# ML estimates for real and hypothetical materials

formula & symmetry & theory & remark & result \\
\hline
InAs$_{0.1875}$P$_{0.375}$Sb$_{0.4375}$–HgMgS (Hg content 56.25%) heterointerface, (001) orientation, at the in-plane lattice constant of InP & - & ML-HSE06 with spin–orbit coupling & this method failed a lab check & valence-band edge of the first layer above that of the second layer 1.62 eV \\
monoclinic Li$_2$V$_4$O$_{11}$ & C2/m, #12 & ML-r2SCAN & - & ΔH$_f$ -2.50 eV atom⁻¹ \\
GaP(001) covered by NiGa & - & ML-r²SCAN with HSE06 band edges & this method failed a lab check & n-SBH 1.26 eV \\
crystalline YN/ZrO$_2$ interface, with 2 interfacial O atoms per nm² & - & ML-r2SCAN & a learned potential made the glass; this method failed a lab check & EWF 3.83 eV \\